ML-r2SCAN+U+rVV10 gives PbMn$_3$Cl$_8$ (R$\bar{3}$m, no. 166) an estimated smallest valence-to-conduction band separation at the same k-point of 3.7 eV.
ML-r2SCAN meta-GGA predicts that Sr2Y11Ir3Au6 (P21/m) has a Fermi velocity v$_F$ (rms) of 2.4 ×10⁵ m/s.